Machine-learning estimates, not calculations

InGaZnO4 [P2/m, monoclinic], Vac_Ga-Nb_In complex, an ordered alloy; ML-HSE06; binding energy (positive if they attract) (Nb_In(+2) + v_Ga(0) → Nb_In–v_Ga(+2)): 0.37 eV